Machine-learning estimates, not calculations

| formula | symmetry | case | theory | remark | result |
|---|---|---|---|---|---|
| quartz (SiO$_2$) | P3$_2$21 | complex of a Be dopant on a Si site and a H interstitial defect | surrogate DFT-HSE06 | - | E$_b$ (neutral pair from neutral constituents, > 0 is attractive) 6.05 eV |
| α-Al2O3 | R-3c | Be on Al's site next to Fe on Al's site | ML-DFT-HSE06 | - | E$_b$ (Be$_\text{Al}$′ + Fe$_\text{Al}$′′ -> (Be$_\text{Al}$–Fe$_\text{Al}$)′′′, > 0 is attractive) -0.73 eV |
| 2H-AlN | - | complex of an As dopant on a N site and a Mn dopant on an Al site | surrogate DFT-HSE06 | - | E$_b$ (As$_\text{N}^{×}$ + Mn$_\text{Al}$′ -> (As$_\text{N}$–Mn$_\text{Al}$)′, > 0 is attractive) 0.32 eV |
| rutile GeO$_2$ | P4$_2$/mnm | complex of an As dopant on a Ge site and a Be dopant on a Ge site | ML-estimated DFT-HSE06 | shallow levels aren't counted | E(0/-) - E$_{VBM}$ 0.97 eV |
| C | Fd-3m | Fe on C's site next to S on C's site | ML-DFT-HSE06 | - | E$_b$ (Fe$_\text{C}$′ + S$_\text{C}$′ -> (Fe$_\text{C}$–S$_\text{C}$)′′, > 0 is attractive) 2.69 eV |
| LaAlO3 | R-3c | Mn migration by the interstitial mechanism, rhombohedral, charge +2 | ML-predicted DFT-r2SCAN | - | migration barrier 1.41 eV |
| wurtzite GaN | P6$_3$mc | complex of a B dopant on a Ga site and a Hf dopant on a Ga site | ML-DFT-HSE06 | - | E$_b$ (n-type limit, E$_F$ = E$_c$, > 0 is attractive) 0.16 eV |
| diamond cubic Si | - | complex of a Cr interstitial defect and a N interstitial defect | estimated DFT-HSE06 | - | E$_b$ (Cr$_\text{i}^{•}$ + N$_\text{i}$′ -> (Cr$_\text{i}$–N$_\text{i}$)$^{×}$, > 0 is attractive) 1.89 eV |
| A-type La$_2$O$_3$ | - | complex of a Te dopant on an O site and a vanadium interstitial defect | surrogate DFT-HSE06 | shallow levels aren't counted | E(5+/3+) - E$_{VBM}$ 1.45 eV |
| rutile SnO$_2$ | P4$_2$/mnm | complex of a P dopant on a Sn site and a Be interstitial defect | estimated DFT-HSE06 | shallow levels aren't counted | E(3+/+) - E$_{VBM}$ 2.67 eV |
| 4H-SiC | - | complex of a Pt dopant on a Si site and a F interstitial defect | ML-predicted DFT-HSE06 | shallow levels aren't counted | E(-/2-) - E$_{VBM}$ 1.99 eV |
| rock-salt MgO | - | complex of a Cl dopant on an O site and an O vacancy | estimated DFT-HSE06 | - | E$_b$ (neutral pair from neutral constituents, > 0 is attractive) 0.31 eV |
| wurtzite ZnO | - | migration of the Mn interstitial, charge state +3 | ML-predicted DFT-r2SCAN | - | migration barrier 0.87 eV |
| monoclinic Ga$_2$O$_3$ | - | complex of a P dopant on a Ga site and a Sn dopant on a Ga site | ML-DFT-HSE06 | - | E$_b$ (neutral pair from neutral constituents, > 0 is attractive) 0.24 eV |
| 2H-WSe$_2$ | P6$_3$/mmc | complex of a Sc dopant on a W site and a Se vacancy | surrogate DFT-HSE06 | - | E$_b$ (Sc$_\text{W}^{×}$ + V$_\text{Se}^{×}$ -> (Sc$_\text{W}$–V$_\text{Se}$)$^{×}$, > 0 is attractive) 0.93 eV |
| zircon-type ZrSiO$_4$ | - | complex of an Ag dopant on a Si site and a S dopant on an O site | surrogate DFT-HSE06 | - | E$_b$ (Ag$_\text{Si}^{×}$ + S$_\text{O}^{••}$ -> (Ag$_\text{Si}$–S$_\text{O}$)$^{••}$, > 0 is attractive) 4.33 eV |
| fluorite-type CaF$_2$ | - | vacancy-assisted diffusion of substitutional Br on F sites, charge state +1 | ML-estimated DFT-HSE06 | - | migration barrier 2.1 eV |
| rhombohedral LiTaO$_3$ | - | migration of the Se interstitial, charge state +2 | ML-predicted DFT-r2SCAN | - | migration barrier 1.2 eV |
| CuAu-I ordered In$_{0.5}$Ga$_{0.5}$As | P-4m2 | complex of a Cd dopant on a Ga site and an In vacancy, ordered alloy structure | surrogate DFT-HSE06 | - | E$_b$ (Cd$_\text{Ga}$′ + V$_\text{In}$′ -> (Cd$_\text{Ga}$–V$_\text{In}$)′′, > 0 is attractive) 0.06 eV |
| zinc-blende InP | - | complex of a Cd dopant on an In site and a Mo dopant on an In site | estimated DFT-HSE06 | - | E$_b$ (Cd$_\text{In}$′ + Mo$_\text{In}^{•}$ -> (Cd$_\text{In}$–Mo$_\text{In}$)$^{×}$, > 0 is attractive) 0.34 eV |
| h-BN | P63/mmc | vacancy of B next to interstitial Li | ML-DFT-HSE06 | - | E$_b$ (n-type limit, E$_F$ = E$_c$, > 0 is attractive) 5.38 eV |
| zinc-blende GaAs | F-43m | complex of a Te dopant on an As site and a Mn interstitial defect | ML-predicted DFT-HSE06 | shallow levels aren't counted | E(+/0) - E$_{VBM}$ 1.34 eV |
| cubic Sc2O3 | Ia-3 | Fe on Sc's site next to Zr on Sc's site | surrogate DFT-HSE06 | - | E$_b$ (Fe$_\text{Sc}^{•}$ + Zr$_\text{Sc}^{•}$ -> (Fe$_\text{Sc}$–Zr$_\text{Sc}$)$^{••}$, > 0 is attractive) -0.11 eV |
| monoclinic ZrO2 | P21/c | interstitial F next to interstitial Mn | estimated DFT-HSE06 | - | E$_b$ (n-type limit, E$_F$ = E$_c$, > 0 is attractive) 0.12 eV |